None of the values below was calculated or measured; each is a machine-learned estimate of what the named method would yield. Some random noise has been added.

Note that the ML-r2SCAN solute segregation energy (energy with the dopant at its preferred interface site less that with it in the semiconductor) for the Cr3Si (A15)/Si(001) interface with the Cr_i defect (remark: an idealized interface) is -1.87 eV.
Method: ML-r2SCAN; property: best-site segregation energy (interface minus semiconductor interior); structure: an interstitial Pt atom at the Sr5Ge3/SiGe(001) interface (remark: an idealized interface); value: -2.5 eV.
For the segregation energy per atom (most stable interface position minus a position inside the semiconductor) for the Ag_i defect at the buried interface of Ti5Ge3-covered Ge(001) (remark: an idealized interface), the ML-r2SCAN value is -2.5 eV.
Within the ML-r2SCAN approximation, the minimum segregation energy (interface minus semiconductor interior, at the most favourable site) for B on a host lattice site at the junction of RhGe and Si(001) (remark: an idealized interface) takes the value -0.4 eV.
At the ML-r2SCAN level, the interfacial segregation energy (energy at the preferred interface site, taking the semiconductor interior as zero) for Pd at an interstitial site located at the Si(110)/Ni2Ge (Co2Si type) boundary (remark: an idealized interface) is about -1.5 eV.
Note that the ML-r2SCAN dopant segregation energy (positive if the dopant prefers the semiconductor interior to every interface site) for an extra Cr atom between lattice sites at the interface that Si(001) forms with Ti3Au (relaxed from COD 1510314) (remark: an idealized interface) is about -2.0 eV.
For the best-site segregation energy (interface minus semiconductor interior) for the B_i defect at the interface that Ge(110) forms with Yb (fcc) (remark: an idealized interface), the ML-r2SCAN value is about -3.34 eV.
The entry for one Li atom in an interstitial position at the Rh2Si/Si(111) interface (remark: an idealized interface) records the ML-r2SCAN dopant segregation energy (best interface site relative to the semiconductor interior, negative if the interface is preferred) as -1.0 eV.
[ML-r2SCAN] The segregation energy per atom (most stable interface position minus a position inside the semiconductor) for an interface between amorphous Y0.6B0.4O1.5 and Si(001) containing the vanadium interstitial (remark: an idealized interface; a learned potential made the glass) is -0.07 eV.
The segregation energy per dopant atom obtained with ML-r2SCAN for the Sb_Si substitutional defect located at the SiGe(110)/Pd2Si boundary (remark: an idealized interface) is -1.57 eV.
